Approximate values from a learned model for real and hypothetical materials:

| Compound | Space group | System | Method | Remark | Result |
|---|---|---|---|---|---|
| monoclinic Mn7NiO16 | P2/m, No. 10 | native Ni interstitial (Ni_i), in the growth that favours it most | ML-r2SCAN with HSE06 band edges | further charges may be stable | E_form (EF at midgap) 0.7 eV |
| ZnAl2S4 | P-42m | F on S's site | an ML model of the study of a defect (r2SCAN, against HSE06's band edges) | further charges may be stable | formation energy of the defect with the Fermi level at mid-gap, under growth conditions that favour it 1.1 eV |
| trigonal AlIn2P3 | P3m1, No. 156 | vacancy on the P sublattice (V_P), in the growth that favours it most | ML-r2SCAN with HSE06 band edges | further charges may be stable | E_form (EF at midgap) 1.7 eV |
| monoclinic Al4Bi2BaO10 | P21/c, No. 14 | Al-site Mg (Mg_Al), in the growth that favours it most | ML-r2SCAN with HSE06 band edges | further charges may be stable | E_form (EF at midgap) 0.6 eV |
| BaMgO2 | P3121 | interstitial H | an ML model of the study of a defect (r2SCAN, against HSE06's band edges) | further charges may be stable | formation energy of the defect with the Fermi level at mid-gap, under growth conditions that favour it 0.8 eV |
| rhombohedral SiB2S3 | R-3m, No. 166 | vacancy on the B sublattice (V_B), in the growth that favours it most | ML-r2SCAN+rVV10 with HSE06 band edges | further charges may be stable | E_form (EF at midgap) 1.7 eV |
| cubic CoTiSb | F-43m, No. 216 | interstitial C atom (C_i), in the growth that favours it most | ML-r2SCAN with HSE06 band edges | further charges may be stable | E_form (EF at midgap) 4.5 eV |
| tetragonal CdBeSi2As4 | I-4, No. 82 | Si-site P (P_Si) | an ML model of the study of a defect (r2SCAN, against HSE06's band edges) | further charges may be stable | formation energy of the defect with the Fermi level at mid-gap, under growth conditions that favour it 1.2 eV |